Estimated by a model fitted to DFT

B1 magnesium oxide, Be_Mg-Be_i associate | surrogate HSE06 (remark: shallow levels aren't counted) | trap level E_t − E_v (2+/+) 4.87 eV
monoclinic hafnium oxide (space group P2_1/c), Cu_Hf-Y_Hf associate | surrogate HSE06 (remark: shallow levels aren't counted) | trap level E_t − E_v (+/0) 0.42 eV
HfZrO4 (HZO) (space group Pc), Al_Hf-S_O associate, ordered mixed crystal | estimated HSE06 (remark: shallow levels aren't counted) | trap level E_t − E_v (+/−) 2.44 eV
sphalerite-type cadmium telluride, V_Te-Cd_i associate | ML-predicted HSE06 (remark: shallow levels aren't counted) | trap level E_t − E_v (2+/0) 1.39 eV
α-Al2O3 (space group R-3c), Cd on Al's site next to Mg on Al's site | surrogate HSE06 (remark: shallow levels aren't counted) | acceptor ionization energy (0/−) 0.94 eV
InGaZnO4 (IGZO) (space group P2/m), As_In-Ba_In associate, ordered mixed crystal | surrogate HSE06 (remark: shallow levels aren't counted) | trap level E_t − E_v (2+/+) 0.31 eV
2H-WSe2 (space group P63/mmc), Ge on W's site next to Sc on W's site | estimated HSE06 (remark: shallow levels aren't counted) | trap level E_t − E_v (2−/3−) 1.12 eV
beta-gallium oxide (space group C2/m), Ge_Ga-Ga_i associate | ML-HSE06 (remark: shallow levels aren't counted) | trap level E_t − E_v (2+/0) 4 eV
α-quartz silica (space group P3_221), Ca_Si-Li_Si associate | surrogate HSE06 (remark: shallow levels aren't counted) | trap level E_t − E_v (−/2−) 3.92 eV
4H-SiC (space group P63mc), F on C's site next to Na on Si's site | ML-HSE06 (remark: shallow levels aren't counted) | trap level E_t − E_v (+/0) 1.17 eV
wurtzite beryllium oxide (space group P6_3mc), Lu_Be-Zr_Be associate | surrogate HSE06 (remark: shallow levels aren't counted) | trap level E_t − E_v (−/2−) 8.86 eV
bixbyite indium oxide, Cd_In-Cu_i associate | ML-HSE06 (remark: shallow levels aren't counted) | trap level E_t − E_v (+/0) 1.97 eV
beta-Si3N4 (space group P63/m), C on N's site next to Ca on Si's site | ML-HSE06 (remark: shallow levels aren't counted) | acceptor ionization energy (0/−) 1.59 eV
rutile GeO2 (space group P42/mnm), Si on O's site next to Sn on Ge's site | surrogate HSE06 (remark: shallow levels aren't counted) | trap level E_t − E_v (4+/2+) 1.65 eV
monoclinic zirconia, Na_Zr-Sr_Zr associate | ML-HSE06 (remark: shallow levels aren't counted) | acceptor ionization energy (0/−) 0.67 eV
zircon-type hafnium silicate, K_Hf-N_i associate | ML-estimated HSE06 (remark: shallow levels aren't counted) | trap level E_t − E_v (2−/3−) 4.21 eV
2H-tungsten disulfide (space group P6_3/mmc), F_S-Mg_W associate | ML-predicted HSE06 (remark: shallow levels aren't counted) | trap level E_t − E_v (−/2−) 0.84 eV
antiferrodistortive strontium titanate, Be_Sr-W_Ti associate | estimated HSE06 (remark: shallow levels aren't counted) | trap level E_t − E_v (2+/+) 3.07 eV
h-boron nitride, Fe_B-Hf_B associate | ML-predicted HSE06 (remark: shallow levels aren't counted) | trap level E_t − E_v (+/0) 2.2 eV
diamond (carbon), Be_C-O_i associate | surrogate HSE06 (remark: shallow levels aren't counted) | trap level E_t − E_v (+/0) 0.79 eV
wurtzite aluminum nitride, Sn_Al-Y_Al associate | surrogate HSE06 (remark: shallow levels aren't counted) | trap level E_t − E_v (+/−) 4.37 eV
zinc-blende GaAs (space group F-43m), Se on As's site next to Ti on Ga's site | ML-predicted HSE06 (remark: shallow levels aren't counted) | trap level E_t − E_v (+/0) 1.33 eV
wurtzite GaN (space group P63mc), Si on Ga's site next to interstitial C | ML-HSE06 (remark: shallow levels aren't counted) | trap level E_t − E_v (2+/+) 1.18 eV
C-type scandium oxide, Ga_O-Lu_Sc associate | ML-estimated HSE06 (remark: shallow levels aren't counted) | trap level E_t − E_v (2−/3−) 5.23 eV